Task: estimate the ML-r²SCAN+rVV10 result for Os(0001)/TiB(210) (FeB structure) (remark: this method failed a lab check).
Answer: work of separation W_sep 5.15 J/m2

Task: estimate the ML-r²SCAN+rVV10 result for Sn(100)/YVO4(110) (zircon structure) (remark: this method failed a lab check).
Answer: work of separation W_sep 0.40 J/m2

Task: estimate the ML-r²SCAN+rVV10 result for Tl(0001)/In2O3(01−12) (corundum structure) (remark: this method failed a lab check).
Answer: work of separation W_sep 1.06 J/m2

Task: estimate the ML-r²SCAN+rVV10 result for Sn(100) on WO3(001) (monoclinic tungsten trioxide structure) (remark: this method failed a lab check).
Answer: work of separation W_sep 0.57 J/m2

Task: estimate the ML-r²SCAN+rVV10 result for Sc(0001)/Al2O3(01−12) (corundum structure) (remark: this method failed a lab check).
Answer: work of separation W_sep 2.21 J/m2

Q: What does ML-r²SCAN+rVV10 give for Al3Sc(111)/CdF2(111) (fluorite structure) (remark: this method failed a lab check)?
A: The work of separation W_sep is 1.11 J/m2.

Q: What does ML-r²SCAN+rVV10 give for Pt(111) on TaC(001) (rock salt structure) (remark: this method failed a lab check)?
A: The work of separation W_sep is 3.51 J/m2.

Task: estimate the ML-r²SCAN+rVV10 result for Ir(111)/YVO4(110) (zircon structure) (remark: this method failed a lab check).
Answer: work of separation W_sep 0.96 J/m2